Estimates for ideal, clean interfaces

We ran ML-predicted r²SCAN+rVV10 on a film of C40 TaGe2 (10-10) on fluorite-type NiSi2 (111) and found that its work of separation is 2.43 J/m².